All values below are estimates from a machine-learned model of what the named method would give, not calculations or measurements. Some random noise has been added.

Using ML-predicted hybrid DFT (HSE06), we find that the interstitial binding energy (relative to the existing neutral cluster and a distant neutral interstitial, positive if bound) for an extra nickel atom between lattice sites held at the vacancy-centred SeV cluster in α-germanium is 3.0 eV.
In the case of Pt (111) in contact with ZrO2 (001) (tetragonal zirconia type) across an interface containing 0.58 ML of boron (remark: this method failed a lab check: a work of adhesion's change between two substrates), the interfacial work of separation (both surfaces relaxed, impurity retained by the one that binds it more strongly) from ML-predicted r2SCAN+rVV10 is 2.0 J/m2.
ML-predicted hybrid DFT (HSE06) binding energy (positive if they attract) (between neutral defects) for substitutional oxygen on the germanium site paired with an interstitial lithium atom in zinc-blende Si₀.₅Ge₀.₅ (F-43m, modeled as an ordered alloy): about 1.23 eV.
The ML-predicted hybrid DFT (HSE06) functional places the binding energy (positive if they attract) (between neutral defects) for an Ag_Si-S_C pair in 4H-SiC (P63mc) at 4.29 eV.
